Estimated by a model fitted to DFT

{"formula": "Pnma Co2Si(101) on Pnnm PtGe2(110)", "xc": "estimated r²SCAN+rVV10", "work of separation [J m-2]": 3.09}
{"formula": "YGa2(11-20) deposited on Cu3VS4(110)", "xc": "estimated r²SCAN+rVV10", "remark": "this method failed a lab check: work of separation", "work of separation [J m-2]": 1.69}
{"formula": "Fm-3m ScSb(100) on P4/mbm V3B2(100)", "xc": "estimated r²SCAN+rVV10", "work of separation [J m-2]": 2.97}
{"formula": "KrF2(101) deposited on triclinic HfZrO4(001) [baddeleyite (001)]", "xc": "estimated r²SCAN+rVV10", "work of separation [J m-2]": 1.15}
{"formula": "I4/mmm In(001) on P63/mmc TiSe(10-10)", "xc": "estimated r²SCAN+rVV10", "work of separation [J m-2]": 0.95}
{"formula": "YSi(001) deposited on Na(100)", "xc": "estimated r²SCAN+rVV10", "work of separation [J m-2]": 0.75}
{"formula": "Fddd TiGe2(010) on Pm-3m Ti3InN(100)", "xc": "estimated r²SCAN+rVV10", "work of separation [J m-2]": 3.05}
{"formula": "ScAl3N4(010) [wurtzite (11-20)] deposited on ScAl3C3(0001)", "xc": "estimated r²SCAN+rVV10", "work of separation [J m-2]": 2.08}
{"formula": "Im-3m W(100) on Pm-3m VRh3(110)", "xc": "estimated r²SCAN+rVV10", "work of separation [J m-2]": 5.87}
{"formula": "LaMg(100) deposited on LaCuOS(102)", "xc": "estimated r²SCAN+rVV10", "remark": "this method failed a lab check: work of separation", "work of separation [J m-2]": 1.59}
{"formula": "AlSb(110) deposited on Cu2CdSiTe4(110)", "xc": "estimated r²SCAN+rVV10", "work of separation [J m-2]": 0.77}
{"formula": "Te2SO7(010) deposited on CaMg2Sb2(10-11)", "xc": "estimated r²SCAN+rVV10", "work of separation [J m-2]": 0.35}
{"formula": "Fm-3m Al(111) on Cmcm ZrSi2(021)", "xc": "estimated r²SCAN+rVV10", "work of separation [J m-2]": 1.99}
{"formula": "Pt(001) bonded to YTaO4(−111) (M′-fergusonite type)", "xc": "estimated r²SCAN+rVV10", "remark": "this method failed a lab check: a work of adhesion's change between two substrates", "work of separation [J m-2]": 1.07}
{"formula": "Cs(110) deposited on TaRu(101)", "xc": "estimated r²SCAN+rVV10", "work of separation [J m-2]": 0.87}
{"formula": "Al(111) deposited on MnSb(10-11)", "xc": "estimated r²SCAN+rVV10", "work of separation [J m-2]": 1.85}
{"formula": "LaSn3(100) deposited on AlN(10-10)", "xc": "estimated r²SCAN+rVV10", "remark": "this method failed a lab check: work of separation", "work of separation [J m-2]": 1.98}
{"formula": "LaNi2(111) deposited on c-BN(111)B", "xc": "estimated r²SCAN+rVV10", "remark": "this method failed a lab check: work of separation", "work of separation [J m-2]": 3.91}
{"formula": "HfN(100) deposited on hexagonal C(0001)", "xc": "estimated r²SCAN+rVV10", "work of separation [J m-2]": 0.77}
{"formula": "SrCaSi(100) deposited on SrS(100)", "xc": "estimated r²SCAN+rVV10", "work of separation [J m-2]": 0.68}
{"formula": "La(111) on AlF3(01−12) (rhombohedral trifluoride structure)", "xc": "estimated r²SCAN+rVV10", "remark": "this method failed a lab check: a work of adhesion's change between two substrates", "work of separation [J m-2]": 1.06}
{"formula": "Zr5Te6(10-11) deposited on InP(110)", "xc": "estimated r²SCAN+rVV10", "remark": "this method failed a lab check: work of separation", "work of separation [J m-2]": 0.81}
{"formula": "Pm-3m PdCu3(110) on I-43d Sc4C3(110)", "xc": "estimated r²SCAN+rVV10", "remark": "this method failed a lab check: work of separation", "work of separation [J m-2]": 3.35}
{"formula": "rhombohedral Al2O3(0001) deposited on RbYS2(0001)", "xc": "estimated r²SCAN+rVV10", "work of separation [J m-2]": 0.44}